ML-r2SCAN meta-GGA predicts that CdZnAlAsSe2 (Pm) has a conduction-band effective mass of 0.138 m_0.
ML-r²SCAN+rVV10 predicts that orthorhombic SrHF<sub>3</sub> (Pnma) has an estimated VBM–CBM gap of 7.71 eV.
ML-r²SCAN+rVV10 predicts that C17H15As7O (P-1) has a m<sub>h</sub> of 5.3 m_0.
ML-r²SCAN+rVV10 gives a (131) slab of orthorhombic BiHgCa<sub>2</sub> (Pccm) a workfunction of 3.32 eV.
ML-HSE06 with spin–orbit coupling predicts that the InAlAs (In content 81.25%)/In<sub>0.375</sub>Ga<sub>0.625</sub>As<sub>0.125</sub>P<sub>0.875</sub> heterojunction, coherently strained to (001)-oriented GaAs (remark: this method failed a lab check) has a ΔE<sub>c</sub> (In<sub>0.375</sub>Ga<sub>0.625</sub>As<sub>0.125</sub>P<sub>0.875</sub> relative to In<sub>0.8125</sub>Al<sub>0.1875</sub>As) of 0.48 eV.
ML-r2SCAN meta-GGA gives trigonal BiAsH<sub>2</sub>S<sub>4</sub> (P3<sub>1</sub>21) a shear modulus of 7.8 GPa.
ML-r2SCAN meta-GGA gives monoclinic GaZn<sub>2</sub>PN<sub>4</sub> (Pc) an enthalpy of formation of -0.60 eV atom⁻¹.
ML-r²SCAN+rVV10 predicts that Ni(001) on LaInO3(010) (orthorhombic perovskite structure) (remark: this method failed a lab check) has a separation work of 2.58 J m⁻².
ML-r2SCAN meta-GGA gives orthorhombic GaSc<sub>3</sub>C<sub>3</sub> (Pmma) a compression modulus of 115 GPa.
ML-HSE06 hybrid DFT gives amorphous aluminum calcium silicon tantalum oxide (Ca/(Al+Ca+Si+Ta) = 0.31, Si/(Al+Ca+Si+Ta) = 0.14, Ta/(Al+Ca+Si+Ta) = 0.04) (remark: a learned potential made the glass) an estimated band gap including tail states of 5.26 eV.
an ML model of a dielectric-dependent hybrid with spin–orbit coupling predicts that the CaTiO<sub>3</sub>/NaTa<sub>0.5</sub>Sb<sub>0.5</sub>O<sub>3</sub> heterojunction, coherently strained to (001)-oriented Ba<sub>0.5</sub>Pb<sub>0.5</sub>TiO<sub>3</sub> (remark: this method failed a lab check) has a ΔE<sub>c</sub> (NaTa<sub>0.5</sub>Sb<sub>0.5</sub>O<sub>3</sub> relative to CaTiO<sub>3</sub>) of 0.55 eV.
ML-r²SCAN+rVV10 gives monoclinic V<sub>4</sub>CuLi<sub>3</sub>O<sub>12</sub> (C2) an enthalpy of formation of -2.37 eV atom⁻¹.
ML-r²SCAN+rVV10 with HSE06 band edges predicts that a Cu(111) contact to 1L WSSe (Se side down) (remark: this method failed a lab check) has an electron injection barrier of 0.80 eV.
ML-r²SCAN+rVV10 predicts that the Au(111)/Al-ended Ta<sub>2</sub>AlC(0001) (211 MAX structure) interface (remark: this method failed a lab check) has a separation work of 3.28 J m⁻².
ML-r2SCAN meta-GGA predicts that the (010) surface of TiPd2Se4 (P21/m) has an ionisation energy of 5.63 eV.
ML-r2SCAN meta-GGA gives amorphous SiO<sub>2</sub>/HfO<sub>2</sub> with a mixed-oxide dipole layer (75% U, 25% B) (remark: a learned potential made the glass; this method failed a lab check; the HfO2 is largely crystalline) a threshold voltage shift ΔV<sub>th</sub> of -0.277 V.